Properties predicted by machine learning for materials that may not exist (not calculations).

ML-DFT-r2SCAN run on a-Cr₁₁Cu₆₀P₂₉ (remark: a learned potential made the glass; the modulus is about 15% above a fully relaxed glass's) finished: Young's modulus = 86 GPa
ML-DFT-r2SCAN run on FeCu₂Al₄ intermetallic in R3̄m, no. 166 finished: estimated band gap = 0.00 eV
ML-DFT-r2SCAN run on Ba2Y3Ge4 in P21/c finished: plasma frequency = 1.15 eV
ML-r2SCAN+rVV10 run on LaPd₃ (110)/TeO₂ (110) interface, fit 3 (remark: this method failed a lab check) finished: work of separation = 2.15 J/m²
ML-HSE06 on a learned potential's paths run on ordered PdTe₀.₂₅Se₀.₇₅ in P4̄3m, no. 215, Pd interstitial migration, ion charge: 2, path: the easiest finished: migration barrier = 0.40 eV
ML-r2SCAN+rVV10 run on barium silver phosphide BaAgP in P6₃/mmc, no. 194 (remark: without LO-TO splitting) finished: top optical phonon = 221 cm⁻¹
ML-DFT-r2SCAN run on BaBiCo₃W₂Y₂ in Pmmn, no. 59 finished: shear modulus = 33.9 GPa
ML-DFT-r2SCAN run on YNb2Al2Zn4Ga2 in Immm finished: bulk modulus = 115 GPa
ML-DFT-HSE06 run on F₄GeNi in Pmn2₁, no. 31 finished: estimated band gap = 5.19 eV
ML-DFT-r2SCAN run on C₂SbSc₄Zn in C2/c, no. 15, neutral C vacancy, C-rich finished: defect formation energy = 1.51 eV
ML-DFT-r2SCAN run on molybdenum gallium nitride Mo₃Ga₂N in P4₁32, no. 213, (211) facet finished: work function = 4.24 eV
ML-r2SCAN+U run on potassium chromium vanadium oxide KCrV₂O₇ in P2/c, no. 13, (010) facet, from the bulk band edges finished: ionization potential = 5.87 eV
ML-r2SCAN+rVV10 run on K₃S₁₁Sb₃ in P222₁, no. 17 finished: hole mass = 4.3 m_e
ML-DFT-r2SCAN run on crystalline TiAlN₂ gate on a-HfSiO₄ (remark: a learned potential made the glass) finished: unrelaxed work of separation = 1.42 J/m²
ML-r2SCAN+rVV10 run on MgP₂S₆Zn₈ in Imm2, no. 44 finished: estimated band gap = 1.99 eV
ML-r2SCAN+rVV10 run on Sr₂₁La₃Ga₁₆Au₃₂ intermetallic in P1, no. 1 finished: plasma frequency = 2.06 eV
ML-DFT-HSE06 run on MgNb4Se8 in C2/m finished: estimated band gap = 0.00 eV
ML-DFT-r2SCAN run on Mg₃₉SnPt₆Au₈ intermetallic in R3m, no. 160 finished: energy of formation = -0.52 eV per atom
ML-DFT-r2SCAN run on SbW gate on a-ZrO₂ (remark: a learned potential made the glass; this method failed a lab check) finished: effective work function = 4.50 eV
ML-DFT-r2SCAN run on Y2MgO4 in Fd-3m, temperature: 300 finished: mean lattice thermal conductivity with one isotope of each element at 300 K by the Boltzmann equation in r2SCAN = 14.2 W/(m K)
ML-DFT-r2SCAN run on tetraaluminium tricarbide in R3̄m, no. 166 finished: electronic permittivity = 7.18
ML-DFT-r2SCAN run on melt-quenched amorphous Al₂O₃-Nb₂O₅-HfO₂-Ta₂O₅ (32 mol% Al₂O₃, 23 mol% Nb₂O₅ and 9 mol% Ta₂O₅, balance HfO₂) (remark: a learned potential made the glass) finished: static dielectric constant = 15.4
ML-DFT-r2SCAN run on K₂Mg₂O₇Si₂ in P3̄1m, no. 162 finished: bulk modulus = 122 GPa
ML-r2SCAN+rVV10 run on (230) silver orthothiophosphate surface in Pmn2₁, no. 31 finished: surface energy = 0.35 J/m²
ML-r2SCAN+rVV10, without spin-orbit coupling, over all directions run on barium cobalt sulfide BaCoS₂ in P2₁/c, no. 14 finished: mean electron mass = 4.0 electron masses
ML-r2SCAN with HSE06's shift run on melt-quenched amorphous ZrO₂-HfO₂-TiO₂-Al₂O₃ (31 mol% HfO₂, 22.5 mol% TiO₂ and 7 mol% Al₂O₃, balance ZrO₂) (remark: a learned potential made the glass; this method failed a lab check) finished: estimated Tauc gap = 4.40 eV
ML-DFT-HSE06 run on cesium technetium silver oxide CsTc₂AgO₈ in P2₁, no. 4 finished: estimated band gap = 3.44 eV
ML-r2SCAN+rVV10 run on Li2NiSn in F-43m finished: estimated band gap = 0.00 eV
an ML model of a dielectric-dependent hybrid with spin–orbit coupling run on SrZrO₃/Y₀.₅Bi₀.₅Sc₀.₂₅In₀.₇₅O₃ grown on Ba₀.₅Sr₀.₅HfO₃(001) (remark: this method failed a lab check) finished: hole barrier from the first layer into the second = -1.24 eV
ML-r2SCAN+rVV10 run on melt-quenched amorphous SiO₂-GeO₂-B₂O₃ (24.9 mol% GeO₂ and 8.1 mol% B₂O₃, balance SiO₂) (remark: a learned potential made the glass) finished: density = 2.52 g/cm³
ML-r2SCAN+rVV10 run on Br₂Cl₂FPa in I4/m, no. 87 finished: hole mass = 2.93 m_e
ML-r2SCAN with hybrid band edges run on Si covered by a-B₀.₆Sm₀.₄O₁.₅ (remark: a learned potential made the glass; this method failed a lab check; 4f levels left out) finished: electron barrier = 2.41 eV